Properties predicted by machine learning for known or invented materials (not first-principles results).

a La3Sn7/diamond(100) Schottky junction was studied in ML-r2SCAN with HSE06 band edges (remark: this method failed a lab check), where its ΦBn equals 4.43 eV. Within ML-r2SCAN with HSE06 band edges, a CoSn2/c-BN(001) Schottky junction (remark: this method failed a lab check) is found to have a ΦBn of 3.28 eV.